Neural-network predictions for possibly hypothetical materials

Q: What does ML-r²SCAN give for the (013) surface of GeSe (Ama2)?
A: The VBM depth below vacuum is 5.0 eV.

Q: What does ML-r2SCAN+rVV10 give for the (012) surface of Li2MgW2O8 (P-1)?
A: The VBM depth below vacuum is 7.6 eV.

Task: estimate the ML-r2SCAN+rVV10 result for the (101) facet of Ac$_{2}$O$_{3}$ (actinium oxide) (P2$_{1}$/m, No. 11).
Answer: VBM depth below vacuum 4.8 eV

Task: estimate the ML-r²SCAN result for the (0001) surface of Ga6V2O9 (P-31m).
Answer: VBM depth below vacuum 4.4 eV

Task: estimate the ML-r2SCAN+rVV10 result for the (001) facet of InGa$_{2}$Te$_{3}$ (C2/m, No. 12).
Answer: VBM depth below vacuum 5.3 eV

Task: estimate the ML-r²SCAN result for the (10$\bar{1}$) facet of PbSeO$_{4}$ (lead selenate) (C2/c, No. 15).
Answer: VBM depth below vacuum 7.3 eV

Task: estimate the ML-r²SCAN result for the (001) facet of CdTh(PO$_{4}$)$_{2}$ (P$\bar{1}$, No. 2).
Answer: VBM depth below vacuum 7.7 eV

Q: What does ML-r²SCAN give for the (100) facet of Pb$_{12}$Ti$_{11}$TcO$_{36}$ (P4mm, No. 99)?
A: The VBM depth below vacuum is 4.5 eV.

Q: What does ML-r2SCAN+U give for the (100) surface of Sr4Mg4SnGeAs8 (P21)?
A: The VBM depth below vacuum is 4.3 eV.

Q: What does ML-r2SCAN+rVV10 give for the (010) facet of SrTa$_{2}$Zn$_{3}$PdO$_{11}$ (Pmn2$_{1}$, No. 31)?
A: The VBM depth below vacuum is 6.3 eV.

Task: estimate the ML-r²SCAN result for a (110)-oriented surface of double perovskite Cs₂NaBiBr₆.
Answer: VBM depth below vacuum 6.6 eV

Q: What does ML-r²SCAN give for the (10$\bar{1}$1) facet of Li$_{2}$Nb$_{4}$Mo$_{2}$O$_{17}$ (P$\bar{3}$m1, No. 164)?
A: The VBM depth below vacuum is 7.8 eV.

Task: estimate the ML-r2SCAN+rVV10 result for the (001) surface of Cs3GeTe3 (C2/c).
Answer: VBM depth below vacuum 3.4 eV

Q: What does ML-r2SCAN+rVV10 give for the (201) surface of C9H15NO3 (P21)?
A: The VBM depth below vacuum is 5.6 eV.

Q: What does ML-r²SCAN give for the (10$\bar{1}$) facet of ZnGeO$_{3}$ (zinc metagermanate) (C2/c, No. 15)?
A: The VBM depth below vacuum is 7.5 eV.

Task: estimate the ML-r²SCAN result for the (101) facet of Lu$_{2}$Hf(CN$_{2}$)$_{5}$ (Pmmm, No. 47).
Answer: VBM depth below vacuum 6.1 eV

Q: What does ML-r2SCAN+rVV10 give for the (0001) facet of Tl$_{2}$Sb$_{2}$Te$_{5}$ (P$\bar{3}$m1, No. 164)?
A: The VBM depth below vacuum is 4.9 eV.

Q: What does ML-r2SCAN+U+rVV10 give for the (10-14) surface of Rb2Pd3PtO6 (R-3m)?
A: The VBM depth below vacuum is 3.9 eV.

Task: estimate the ML-r2SCAN+rVV10 result for the (001) facet of PbSO$_{4}$ (lead sulfate) (Pnma, No. 62).
Answer: VBM depth below vacuum 7.8 eV

Q: What does ML-r2SCAN+rVV10 give for the (001) facet of Sr$_{2}$MnO$_{3}$ (Immm, No. 71)?
A: The VBM depth below vacuum is 2.5 eV.

Q: What does ML-r²SCAN give for the (100) facet of MgLu$_{2}$Se$_{4}$ (Pnma, No. 62)?
A: The VBM depth below vacuum is 6.1 eV.

Task: estimate the ML-r²SCAN result for the (014) facet of Cu$_{2}$Hg$_{3}$Na$_{2}$S$_{2}$Cl$_{6}$ (P$\bar{1}$, No. 2).
Answer: VBM depth below vacuum 5.3 eV

Q: What does ML-r²SCAN give for the (10-1) surface of Ba(LaF4)F (P21/m)?
A: The VBM depth below vacuum is 8.1 eV.

Q: What does ML-r²SCAN give for the (100) surface of ZnGa2Bi2S7 (I41/amd)?
A: The VBM depth below vacuum is 6.1 eV.

Q: What does ML-r2SCAN+rVV10 give for the (010) surface of Ag2SiTe2S (Cmc21)?
A: The VBM depth below vacuum is 5.3 eV.

Task: estimate the ML-r2SCAN+rVV10 result for the (110) facet of La$_{3}$InTe$_{6}$ (Cmc2$_{1}$, No. 36).
Answer: VBM depth below vacuum 4.9 eV

Q: What does ML-r2SCAN+rVV10 give for the (0001) surface of Zn3AgHg2SbS7 (P3m1)?
A: The VBM depth below vacuum is 5.2 eV.

Q: What does ML-r²SCAN give for the (11$\bar{1}$) facet of Nb$_{2}$N$_{3}$F (P$\bar{1}$, No. 2)?
A: The VBM depth below vacuum is 6.7 eV.

Task: estimate the ML-r²SCAN result for the (010) surface of InOsO4 (P2/c).
Answer: VBM depth below vacuum 5.7 eV

Task: estimate the ML-r²SCAN result for the (010) facet of MgHfO$_{3}$ (magnesium hafnate) (C2/c, No. 15).
Answer: VBM depth below vacuum 6.7 eV

Task: estimate the ML-r²SCAN result for the (103) facet of LiMgNbO$_{4}$ (P4$_{3}$22, No. 95).
Answer: VBM depth below vacuum 6.5 eV

Task: estimate the ML-r2SCAN+U result for the (100) facet of K$_{3}$Ta$_{7}$O$_{19}$ (C2, No. 5).
Answer: VBM depth below vacuum 6.1 eV